Estimates for ideal, clean interfaces

At the ML-estimated r2SCAN+rVV10 level, Rh(111) in contact with RhSi(001) (FeSi type) (remark: this method has passed no lab check, and failed one on pairs that react) shows a work of interfacial separation per unit area of 3.94 J/m^2.
At the ML-estimated r2SCAN+rVV10 level, a film of β-Ta2N(11-2-1) on trigonal SrMg2Bi2(0001) (remark: this method failed a lab check: work of separation) shows an interface separation energy of 1.53 J/m^2.